Approximate values from a learned model for possibly hypothetical materials (not calculations)

| crystal | theory | remark | Schottky barrier height for electrons [eV] |
|---|---|---|---|
| TaRu in contact with Cd$_{2}$SeTe(001) | ML-r2SCAN with HSE06 band edges | this method failed a lab check | 0.1 |
| ScSn$_{2}$ in contact with CdS(0001) | ML-r2SCAN with HSE06 band edges | this method failed a lab check | -0.3 |
| W in contact with 3C-SiC(001) | ML-r2SCAN with HSE06 band edges | this method failed a lab check | 0.5 |
| Ta3Sb on ZnO(10-10) | ML-r2SCAN with HSE06 band edges | this method failed a lab check | -0.2 |
| ZrSi$_{2}$ in contact with Ge(111) | ML-r2SCAN with HSE06 band edges | this method failed a lab check | 0.5 |
| MgAu on InP(110) | ML-r2SCAN with HSE06 band edges | this method failed a lab check | 0.3 |
| ScPt$_{3}$ in contact with Si(001), with segregated H | ML-r2SCAN with HSE06 band edges | this method failed a lab check | 0.5 |
| Pt3Te4 on InP(110) | ML-r2SCAN with HSE06 band edges | this method failed a lab check | 0.6 |
| PtCoO$_{2}$ in contact with O-terminated diamond(110) | ML-r2SCAN with HSE06 band edges | this method failed a lab check | 3.5 |
| NbPd$_{3}$ in contact with Cd$_{2}$SeTe(001) | ML-r2SCAN with HSE06 band edges | this method failed a lab check | 0.2 |
| Zr$_{3}$Ir in contact with ZnO(000$\bar{1}$) | ML-r2SCAN with HSE06 band edges | this method failed a lab check | 0.0 |
| Pt$_{3}$Sn in contact with CdSe(10$\bar{1}$0) | ML-r2SCAN with HSE06 band edges | this method failed a lab check | 0.1 |
| Hf5Sn3 on GaN(0001) | ML-r2SCAN with HSE06 band edges | this method failed a lab check | 0.4 |
| PtZn on Si(110) | ML-r2SCAN with HSE06 band edges | this method failed a lab check | 0.6 |
| ScAg$_{4}$ in contact with α-Ga$_{2}$O$_{3}$(11$\bar{2}$0) | ML-r2SCAN with HSE06 band edges | this method failed a lab check | 0.6 |
| Gd3Si5 on InAlAs2(110) | ML-r2SCAN with HSE06 band edges | this method failed a lab check; 4f levels left out | 0.4 |
| Zr$_{5}$Ge$_{3}$ in contact with CdZnTe$_{2}$(001) | ML-r2SCAN with HSE06 band edges | this method failed a lab check | 0.7 |
| Pt$_{7}$Cu in contact with Si(110) | ML-r2SCAN with HSE06 band edges | this method failed a lab check | 0.6 |
| YIr in contact with CdTe(001) | ML-r2SCAN with HSE06 band edges | this method failed a lab check | 0.1 |
| Ti$_{3}$Ga in contact with Ga$_{2}$AsP(001) | ML-r2SCAN with HSE06 band edges | this method failed a lab check | 0.9 |
| NiP on Si(001), with segregated La | ML-r2SCAN with HSE06 band edges | this method failed a lab check | 0.3 |
| RhIn in contact with O-terminated diamond(110) | ML-r2SCAN with HSE06 band edges | this method failed a lab check | 3.8 |
| GdSi$_{2}$ in contact with BP(001) | ML-r2SCAN with HSE06 band edges | this method failed a lab check; 4f levels left out | 1.1 |
| ZrPd$_{3}$ in contact with 6H-SiC(000$\bar{1}$) | ML-r2SCAN with HSE06 band edges | this method failed a lab check | 1.0 |